This document contains no calculations or measurements, only machine-learned estimates of what each named method would give. Some random noise has been added.

According to estimated HSE06, the defect binding energy (pair and separate parts all uncharged, positive means bound) for the product of the Mo_i defect falling into a vacancy left by a missing Zn atom in ZnTe equals 3.7 eV.
For a single Te atom replacing C in the first coordination shell of an extra Na atom between lattice sites in 3C-SiC, we find the estimated HSE06 neutral binding energy (referenced to the two isolated neutral defects, positive if pairing is favoured) to be about 0.2 eV.
Q: What is the estimated HSE06 defect-defect binding energy for interstitial Cu taken up by the O monovacancy in orthorhombic Si2N2O (remark: all defects neutral)? A: 2.93 eV.
In the estimated HSE06 description of a defect pair in CeO2 (Fm-3m) with Si substituting for O next to the O monovacancy, the binding energy (separated minus paired, all defects neutral) is 1.4 eV.
Result for a complex of an interstitial F atom and the Fe interstitial at nearest-neighbour separation in SiC (P63mc), estimated HSE06 level, pair stabilization energy (energy saved by combining two neutral defects into a neutral complex): 2.6 eV.
If you need the neutral binding energy (referenced to the two isolated neutral defects, positive if pairing is favoured) for a single Na interstitial and a single Au interstitial side by side in HfO2 (P21/c), estimated HSE06 gives about 3.3 eV.
For the vanadium interstitial and a single Sc atom replacing In on neighbouring sites in In2O3 (Ia-3), estimated HSE06 gives the pair binding energy (energy of the isolated neutral defects minus that of the neutral pair) as 0.3 eV.
Estimated HSE06 neutral binding energy (referenced to the two isolated neutral defects, positive if pairing is favoured) for the nearest-neighbour pair of a single Co atom replacing W and an extra Al atom between lattice sites in bulk 2H-WS2: 2.4 eV.
The estimated HSE06 functional places the pairwise binding energy for the Bi-on-As substitution adjacent to a single Zn interstitial in AlAs (F-43m) (remark: all defects neutral) at about 0.58 eV.
For the binding energy of Ta on the Si sublattice next to one Fe atom in an interstitial position in hafnon, HfSiO4 (remark: all defects neutral), estimated HSE06 yields about 1.15 eV.
For the nearest-neighbour pair of an added Pd atom on top of the layer and N on the S sublattice in monolayer WS2, the estimated HSE06 binding energy (separated minus paired, all defects neutral) is 2.5 eV.
System: a single Hf vacancy in the first coordination shell of the Ta_Si substitutional defect in hafnon, HfSiO4; functional: estimated HSE06; binding energy (energy released when two neutral defects form a neutral pair): about 6.4 eV.
The estimated HSE06 data give the association energy (energy released on pairing, with all species neutral) for a pair of adjacent defects in bixbyite In2O3 comprising the O vacancy and substitutional Br on the O site as about 0.36 eV.
Using estimated HSE06, we find that the defect-defect binding energy for the Ni_i defect and the F-on-S substitution in adjacent positions in the bulk 2H-WS2 lattice (remark: all defects neutral) is 0.34 eV.
For reference, the estimated HSE06 defect-defect binding energy for the Cl_O substitutional defect adjacent to the Zr_i defect in rutile TiO2 (remark: all defects neutral) is -1.39 eV.
